We used a machine-learned model to estimate what the named method would give for every value below; these are not calculations or measurements. Some random noise has been added.

In the case of a defect pair of substitutional B on the Ge site and substitutional Ca on the Ge site in zinc blende SiGe (alloy with ordered site occupancy), the pairing energy (positive if bound) for neutral defects from ML-HSE is 0.9 eV.
For a pair made of the Cl interstitial and a substitutional N impurity (Cl_i–N_Ge) in germanium (Ge), we find the ML-HSE binding energy (positive if they attract) (between neutral defects) to be 2.08 eV.
[ML-HSE] The complex binding energy (positive means attraction) for neutral defects for the Pt-Pd pair (Pt_Si–Pd_Si) in Si is 0.6 eV.
When a single In3V defect in diamond-cubic germanium after capturing interstitial Li (remark: all defects neutral) is treated with ML-HSE, the interstitial-to-cluster binding energy is about 0.95 eV.
Entry for an interstitial H atom attached to a cluster of one C substituted next to a vacancy in diamond cubic Si (Fd-3m) (remark: all defects neutral): ML-HSE incremental interstitial binding energy = 3.4 eV.
ML-HSE predicts the binding energy of the complex for neutral pair from neutral constituents (energy released on pairing) for the gold–copper complex (Au_Si–Cu_Ge) in zinc-blende Si0.5Ge0.5 (F-43m, long-range-ordered alloy) to be 0.8 eV.
In ML-HSE, the stepwise interstitial binding energy associated with the defect in diamond-cubic Ge (No. 227) made by adding an interstitial C atom to the Sn4V cluster (remark: all defects neutral) is 4.27 eV.
ML-HSE puts the association energy for neutral defects (positive = bound) for the Pd_Ge–Hf_i pair in zinc-blende Si0.5Ge0.5 (alloy in an ordered configuration) at 2.12 eV.
